Estimated by a model fitted to DFT

ZB InP, 1NN complex of the H interstitial with Be at an interstitial site by ML-HSE06 (remark: shallow levels aren't counted) → +3/+1 level relative to the VBM 0.16 eV
cubic diamond (C), H_i-Na_i pair by estimated HSE06 → binding energy (positive if they attract) (H_i(-1) + Na_i(+1) → H_i–Na_i(0)) 2.14 eV
alpha-quartz SiO2 in P3221, 1NN complex of an extra Cr atom between lattice sites with one Cr atom in an interstitial position by ML-predicted HSE06 → binding energy (positive if they attract) (Fermi level at the valence band's top) -3.61 eV
wurtzite ZnO, Mg on the Zn sublattice and Y on the Zn sublattice side by side by ML-estimated HSE06 → pair binding energy at total charge +1 0.01 eV
silicon, Ge-on-Si substitution next to one La atom in place of a host Si atom by ML-predicted HSE06 → pair binding energy for a Fermi level at mid-gap 0.19 eV
zinc-blende AlAs in F-43m, Se_As substitution next to a missing arsenic atom by ML-estimated HSE06 (remark: shallow levels aren't counted) → +2/0 level relative to the VBM 0.92 eV
β-Ga2O3, +6 state of Mo on interstitial sites by surrogate HSE06 → activation energy for migration 1.71 eV
cubic Sc2O3 in Ia-3, Ga-on-O substitution and one H atom in an interstitial position side by side by ML-HSE06 → stabilization energy of the pair in Ga_O(+5) + H_i(+1) → Ga_O–H_i(+6) -1.06 eV
tetragonal SrTiO3 in I4/mcm, 1NN complex of the Sc_Ti substitutional defect with the Ta_Ti substitutional defect by ML-predicted HSE06 → binding energy for E_F pinned at mid-gap -0.08 eV
4H-SiC in P63mc, As_Si-Be_C pair by estimated HSE06 → binding energy (positive if they attract) (As_Si(+1) + Be_C(-1) → As_Si–Be_C(0)) 1.52 eV
polar orthorhombic HfO2, In-on-Hf substitution adjacent to a single Mn interstitial by ML-predicted HSE06 → binding energy (attraction positive) for In_Hf(-1) + Mn_i(+4) → In_Hf–Mn_i(+3) 1.14 eV
ZnS in F-43m, interstitial Ta diffusion, zinc-blende, charge +2 by estimated HSE06 → migration energy 1.3 eV
monoclinic ZrO2, Nb at a site normally held by Zr as a nearest neighbour of a single Mn atom replacing Zr by estimated HSE06 (remark: shallow levels aren't counted) → CBM-referenced depth of ε(+1/0) 3.46 eV
zinc-blende CdTe, interstitial N atoms carrying total charge -1 by surrogate HSE06 → kinetic barrier to long-range diffusion 1.04 eV
hexagonal GaN, extra, interstitial lithium atom beside yttrium on the gallium site by surrogate HSE06 → association energy for Y_Ga(0) + Li_i(+1) → Y_Ga–Li_i(+1) 0.11 eV
α-Al2O3, Pt on interstitial sites carrying total charge +4 by estimated r2SCAN → energy barrier for diffusion (excluding formation) 4.33 eV
zinc-blende BAs, Cu substituting B and migrating via a B vacancy carrying total charge -1 by estimated r2SCAN → activation energy for migration 3.34 eV
wurtzite AlN, Ge occupying one Al site with the Mo-on-Al substitution as its nearest neighbour by estimated HSE06 (remark: shallow levels aren't counted) → ε(+2/+1) measured down from the conduction band edge 2.75 eV
Hf0.5Zr0.5O2 in hafnia's polar orthorhombic form, with Hf and Zr in alternate (001) planes, N on O's site next to Zn on Hf's site by ML-predicted HSE06 (remark: shallow levels aren't counted) → thermodynamic charge transition level (+3/+2) from the valence band 1.57 eV
β-Si3N4, Ta at a site normally held by Si paired with Sc on the Si sublattice at nearest-neighbour distance by ML-predicted HSE06 (remark: shallow levels aren't counted) → ε(-1/-2) referenced to the valence band edge 5.03 eV
rhombohedral perovskite LaAlO3, Be_i-N_i complex by surrogate HSE06 (remark: shallow levels aren't counted) → +5/+4 level, VBM-referenced 0.3 eV
GeO2 in P42/mnm, Br(O) diffusing via V(O) in the +3 charge state, rutile by surrogate r2SCAN → activation energy for migration 2.56 eV
bixbyite In2O3, Be interstitial next to an extra, interstitial C atom by estimated HSE06 → equilibrium binding energy at the host's own trapped hole's level -2.18 eV
GaP, substitutional Ba on the Ga sublattice diffusing with a Ga vacancy with charge -4, zinc-blende by ML-r2SCAN → migration barrier 2.43 eV
ZrSiO4 in I41/amd, Ca_Zr-La_Zr pair by estimated HSE06 → binding energy with the Fermi level at mid-gap -0.55 eV
GaAs, W_Ga–V_Ga pair in the 0 charge state, zinc-blende by estimated r2SCAN → migration barrier 2.15 eV
ZnSe, Hf on interstitial sites, q = +1, zinc-blende by ML-HSE06 → energy barrier for diffusion (excluding formation) 1.45 eV
MoS2 in P63/mmc, +2 state of Nb interstitial, bulk 2H by ML-estimated r2SCAN → migration barrier 1.55 eV
rutile TiO2, Cl atom at an interstitial site beside substitutional Ta on the Ti sublattice by surrogate HSE06 → energy gain upon Ta_Ti(+1) + Cl_i(+1) → Ta_Ti–Cl_i(+2) -0.01 eV
A-La2O3, first-neighbour pair formed by the C_La substitutional defect and the Be interstitial by surrogate HSE06 → association energy for C_La(-5) + Be_i(0) → C_La–Be_i(-5) 2.05 eV